Estimates from a network trained on simulations for possibly hypothetical materials.

carbon bisulfide in P2_1/c, no. 14, substitutional Al impurity at the C site (AlC) by ML-HSE06 hybrid DFT (remark: further charges may be stable) => (0/-1) charge transition level above the VBM 1.35 eV
Cu2Sr4O7 in P2_1/c, no. 14, Cu vacancy (VCu) by ML-HSE06 hybrid DFT (remark: further charges may be stable) => (0/-1) charge transition level above the VBM 1.38 eV